Q: What does ML-r2SCAN with HSE06 band edges give for N on O's site in Ga3AlO6 in P-1 (in the growth that favours it most) (remark: further charges may be stable)?
A: The formation energy with the Fermi level at midgap is 2.48 eV.